Surrogate-model predictions

estimated HSE06 hybrid DFT run on 2H-WS2 [P63/mmc], Ti on W's site next to interstitial vanadium (V, which isn't a vacancy) (remark: shallow levels aren't counted) finished: transition level above valence band (+1/0) = 0.03 eV
ML-predicted HSE06 hybrid DFT run on sinoite (disilicon dinitride oxide), Be-for-Si substitution adjacent to a Te-for-N substitution (BeSi–TeN) (remark: shallow levels aren't counted) finished: transition level above valence band (+3/+2) = 0.24 eV
estimated HSE06 hybrid DFT run on polar orthorhombic hafnium(IV) oxide [Pca21], antisite O on the Hf sublattice adjacent to an Y-for-Hf substitution (OHf–YHf) (remark: shallow levels aren't counted) finished: transition level above valence band (-3/-4) = 4.39 eV
estimated HSE06 hybrid DFT run on alpha-quartz GeO2 [P3121], La on Ge's site next to Li on Ge's site (remark: shallow levels aren't counted) finished: transition level above valence band (-3/-4) = 4.61 eV
ML-estimated HSE06 hybrid DFT run on aluminium nitride, K in an interstitial position adjacent to Li in an interstitial position (K_i–Li_i) (remark: shallow levels aren't counted) finished: transition level above valence band (+2/0) = 4.67 eV
ML-predicted HSE06 hybrid DFT run on 4H-carborundum, Li-for-Si substitution adjacent to N in an interstitial position (Li_Si–N_i) (remark: shallow levels aren't counted) finished: transition level above valence band (-2/-3) = 3.05 eV
ML-HSE06 hybrid DFT run on α-quartz SiO2 [P3221], P on O's site next to interstitial Li (remark: shallow levels aren't counted) finished: transition level above valence band (+2/+1) = 1.7 eV
surrogate HSE06 hybrid DFT run on monoclinic zirconium(IV) oxide [P21/c], Fe-for-Zr substitution adjacent to a W-for-Zr substitution (FeZr–WZr) (remark: shallow levels aren't counted) finished: transition level above valence band (0/-1) = 3.38 eV
estimated HSE06 hybrid DFT run on β-gallium sesquioxide, In-for-Ga substitution adjacent to a Ni-for-Ga substitution (InGa–NiGa) (remark: shallow levels aren't counted) finished: transition level above valence band (+1/0) = 1.07 eV
ML-estimated HSE06 hybrid DFT run on zinc monoxide, Ca-for-Zn substitution adjacent to Cr in an interstitial position (Ca_Zn–Cr_i) (remark: shallow levels aren't counted) finished: transition level above valence band (+3/+2) = 0.54 eV
estimated HSE06 hybrid DFT run on alpha-Al2O3 [R-3c], La on Al's site next to Sn on Al's site (remark: shallow levels aren't counted) finished: transition level above valence band (+1/-1) = 5.76 eV
surrogate HSE06 hybrid DFT run on monoclinic ordered Hf0.5Zr0.5O2 [Pc], As-for-Zr substitution adjacent to a C-for-Hf substitution (AsZr–CHf), chemically ordered alloy (remark: shallow levels aren't counted) finished: transition level above valence band (-5/-7) = 5.4 eV
ML-predicted HSE06 hybrid DFT run on A-lanthanum sesquioxide, Lu-for-La substitution adjacent to a Mo-for-La substitution (LuLa–MoLa) (remark: shallow levels aren't counted) finished: transition level above valence band (0/-1) = 4.35 eV
ML-predicted HSE06 hybrid DFT run on zinc-blende CdTe [F-43m], N on Te's site next to P on Te's site (remark: shallow levels aren't counted) finished: transition level above valence band (0/-2) = 0.52 eV
ML-estimated HSE06 hybrid DFT run on gallium mononitride, Si-for-Ga substitution adjacent to Be in an interstitial position (Si_Ga–Be_i) (remark: shallow levels aren't counted) finished: transition level above valence band (+3/+1) = 2.81 eV
ML-HSE06 hybrid DFT run on molybdenite (moly disulfide) [P63/mmc], Be-for-Mo substitution adjacent to a Mg-for-Mo substitution (BeMo–MgMo) (remark: shallow levels aren't counted) finished: transition level above valence band (0/-1) = 0.35 eV
estimated HSE06 hybrid DFT run on bixbyite diindium trioxide, C-for-In substitution adjacent to a P-for-In substitution (CIn–PIn) (remark: shallow levels aren't counted) finished: transition level above valence band (+4/+3) = 0.03 eV
ML-HSE06 hybrid DFT run on hafnon (hafnium(IV) silicate), Al-for-Hf substitution adjacent to K in an interstitial position (Al_Hf–K_i) (remark: shallow levels aren't counted) finished: transition level above valence band (+1/0) = 0.45 eV
ML-estimated HSE06 hybrid DFT run on magnesium monoxide, B-for-Mg substitution adjacent to a Re-for-Mg substitution (BMg–ReMg) (remark: shallow levels aren't counted) finished: transition level above valence band (+4/+3) = 1.93 eV
surrogate HSE06 hybrid DFT run on cubic Y2O3 [Ia-3], interstitial Cl next to interstitial Na (remark: shallow levels aren't counted) finished: transition level above valence band (+3/+2) = 0.07 eV
ML-estimated HSE06 hybrid DFT run on elemental silicon, substitutional Au adjacent to substitutional Au (AuSi–AuSi) (remark: shallow levels aren't counted) finished: transition level above valence band (-1/-2) = 0.98 eV
surrogate HSE06 hybrid DFT run on monoclinic indium gallium zinc oxide [P2/m], Si-for-Ga substitution adjacent to a Zn-site vacancy (SiGa–VZn), chemically ordered alloy (remark: shallow levels aren't counted) finished: transition level above valence band (+2/-1) = 0.89 eV